Predictions of a model fitted to DFT for real and hypothetical materials

Formula  Symmetry  Theory  Average electron effective mass [m0]
triclinic KW2SbO8  P1  ML-DFT (r2SCAN)  4.1